# Approximate values from a learned model for real and hypothetical materials (not simulated directly)

* Na3POS3 (space group P2/c, no. 13): ML-r2SCAN widest phonon gap 332 cm-1
* Ti2MoO4(PO4)2 (space group Pbcn): ML-r2SCAN widest phonon gap 192 cm-1
* V3Ga2O9F3 (space group P63/m, no. 176): ML-r2SCAN widest phonon gap 193 cm-1
* Y2Nb3Ge4 (space group Pnma): ML-r2SCAN widest phonon gap 0 cm-1
* TcSeS (space group R3m): ML-r2SCAN+rVV10 widest phonon gap 30 cm-1
* C10H12O14Lu2 (space group P1, no. 1): ML-r2SCAN+rVV10 widest phonon gap 1393 cm-1
* Cu3VSe4 (space group P-43m): ML-r2SCAN widest phonon gap 82 cm-1
* TiY4Ge2O9F6 (space group Cmcm, no. 63): ML-r2SCAN widest phonon gap 29 cm-1
* LaScO3 (space group P21/c): ML-r2SCAN widest phonon gap 22 cm-1
* Nb3B (space group P42/n, no. 86): ML-r2SCAN widest phonon gap 187 cm-1
* Ag3AsS4 (space group I-42m, no. 121): ML-r2SCAN widest phonon gap 82 cm-1
* P6H6ClNCa2 (space group C2/m, no. 12): ML-r2SCAN+rVV10 widest phonon gap 1818 cm-1
* AgYOTe (space group P4/nmm, no. 129): ML-r2SCAN widest phonon gap 57 cm-1
* Sc2CaO4 (space group Pnma, no. 62): ML-r2SCAN widest phonon gap 12 cm-1
* Co3MnHf3Rb3S10 (space group I-4, no. 82): ML-r2SCAN+rVV10 widest phonon gap 32 cm-1
* ordered In0.5Al1.5Te3 (space group P31, no. 144): ML-r2SCAN widest phonon gap 73 cm-1